Predictions of a model fitted to DFT for materials that may not exist (not calculations).

## MgZr12Ti6Co2 [Amm2]
ML-DFT-r2SCAN results
phonon free energy F<sub>ph</sub>(600 K): -166 meV per atom

## Zr7Co2PdPt [Cmm2]
ML-DFT-r2SCAN results
fraction of daylight transmitted by a 10-nm-thick film: 20.4 %

## Mo<sub>2</sub>OsHf<sub>2</sub> [Pnnm]
ML-DFT-r2SCAN results
C<sub>11</sub>: 349 GPa

## Fr<sub>2</sub>Na<sub>3</sub>MnO<sub>4</sub> [P1]
ML-r2SCAN+U results
energy separation to the next valence band of the same spin: 0.103 eV

## Na<sub>21</sub>Ag<sub>7</sub>Sb<sub>4</sub>Te<sub>24</sub> [Cmm2]
ML-r2SCAN+rVV10 results
C<sub>33</sub>: 35 GPa

## Nb<sub>3</sub>Ga<sub>2</sub>C [P4<sub>1</sub>32]
ML-DFT-r2SCAN results
average interband ε₂ between 800 and 2500 nm: 39.1

## LaNbO4 [P2/c], (10-1) surface
ML-DFT-r2SCAN results
energy of occupied surface states above the valence band maximum: 0.200 eV

## La<sub>2</sub>WMoO<sub>3</sub> [Cm]
ML-DFT-r2SCAN results
C<sub>66</sub>: 65.0 GPa